{"compound": "V3Sb on O-terminated diamond(001)", "method": "ML-DFT (r2SCAN)", "γ_int [J/m²]": -3.0}
{"compound": "Sc₂Sb/SiGe(001) Schottky junction", "method": "ML-r2SCAN with HSE06 band edges", "remark": "this method failed a lab check", "n-SBH [eV]": 0.3}
{"compound": "tetragonal Sm₅Zn₄Al", "space_group": "P4/mmm", "method": "ML-DFT (r2SCAN)", "G [GPa]": 34}
{"compound": "Zn₀.₄₃₇₅Cd₀.₅₆₂₅Se–InAs₀.₄₃₇₅P₀.₅₆₂₅ heterointerface grown on Ge(110)", "method": "ML-HSE06 with spin–orbit coupling", "remark": "this method failed a lab check", "conduction band offset Ec(second layer) − Ec(first layer) [eV]": 0.0}
{"compound": "amorphous 71SiO₂-18.1B₂O₃-11Al₂O₃ (mol%)", "method": "ML-r2SCAN+rVV10", "remark": "a learned potential made the glass", "ΔE_form [eV/atom]": -2.9}
{"compound": "orthorhombic Mg₂Bi₇", "space_group": "Immm", "system": "(0 3 1) facet", "method": "ML-DFT (r2SCAN)", "work function φ [eV]": 4.0}
{"compound": "Hg3IrO6", "space_group": "R-3c", "system": "neutral O vacancy, O-rich", "method": "ML-DFT (r2SCAN)", "defect formation energy [eV]": 1.3}
{"compound": "tetragonal CuAlBPN₄", "space_group": "I4̄", "method": "ML-DFT (r2SCAN)", "remark": "without LO-TO splitting", "highest Γ-point phonon frequency [cm⁻¹]": 1032}